Surrogate-model predictions

According to ML-predicted hybrid DFT (HSE06), the (Y_Mg–Sc_Mg) defect complex in B1 magnesium oxide (remark: shallow levels aren't counted) has an ε(0/-) − Ev of 6.43 eV.
At the ML-predicted hybrid DFT (HSE06) level, the (Nᵢ–B_Ge) defect complex in alpha-germanium (remark: shallow levels aren't counted) shows an ε(0/-) − Ev of 0.69 eV.
According to ML-predicted hybrid DFT (HSE06), P on Si's site next to interstitial Mn in zinc-blende SiGe [F-43m] (an ordered alloy) (remark: shallow levels aren't counted) has an ε(2+/+) − Ev of 0.44 eV.
According to ML-hybrid DFT (HSE06), the (Zr_Ga–W_Zn) defect complex in InGaZnO₄ (IGZO) [No. 10] (compositionally ordered alloy) (remark: shallow levels aren't counted) has an ε(3+/2+) − Ev of 2.43 eV.
At the ML-estimated hybrid DFT (HSE06) level, the (N_O–Fe_Zr) defect complex in ordered Hf₀.₅Zr₀.₅O₂ [No. 7] (compositionally ordered alloy) (remark: shallow levels aren't counted) shows an ε(2-/3-) − Ev of 3.56 eV.
At the ML-hybrid DFT (HSE06) level, the (P_O–Mg_Si) defect complex in alpha-quartz silica [No. 154] (remark: shallow levels aren't counted) shows an ε(0/-) − Ev of 4.3 eV.
According to ML-predicted hybrid DFT (HSE06), the (F_O–Cl_O) defect complex in hexagonal lanthanum oxide (remark: shallow levels aren't counted) has an ε(2+/0) − Ev of 4.82 eV.
According to ML-hybrid DFT (HSE06), the (P_Ga–Ca_Ga) defect complex in monoclinic gallium oxide (remark: shallow levels aren't counted) has an ε(+/-) − Ev of 4.04 eV.
According to ML-estimated hybrid DFT (HSE06), the (Coᵢ–Si_O) defect complex in alpha-alumina [No. 167] (remark: shallow levels aren't counted) has an ε(8+/6+) − Ev of 1.09 eV.
According to ML-predicted hybrid DFT (HSE06), the (Mn_Al–Mg_Al) defect complex in wurtzite aluminum nitride (remark: shallow levels aren't counted) has an ε(0/-) − Ev of 1.84 eV.
At the ML-hybrid DFT (HSE06) level, the (Ta_Ga–O_N) defect complex in alpha-gallium nitride (remark: shallow levels aren't counted) shows an ε(3+/2+) − Ev of 1.74 eV.
According to ML-hybrid DFT (HSE06), Ge on Zr's site next to Si on O's site in monoclinic ZrO2 [P21/c] (remark: shallow levels aren't counted) has an ε(0/2-) − Ev of 3.41 eV.
At the estimated hybrid DFT (HSE06) level, P on Hf's site next to Sn on Hf's site in HfO2 [Pca21] (remark: shallow levels aren't counted) shows an ε(+/-) − Ev of 4.21 eV.
At the ML-predicted hybrid DFT (HSE06) level, interstitial C next to interstitial N in bixbyite In2O3 [Ia-3] (remark: shallow levels aren't counted) shows an ε(3+/+) − Ev of 1.8 eV.
According to estimated hybrid DFT (HSE06), Sb on Si's site next to interstitial Mn in diamond cubic Si [Fd-3m] (remark: shallow levels aren't counted) has an ε(2+/+) − Ev of 0.66 eV.
According to ML-predicted hybrid DFT (HSE06), the (Clᵢ–Clᵢ) defect complex in diamond (carbon) (remark: shallow levels aren't counted) has an ε(-/2-) − Ev of 5.26 eV.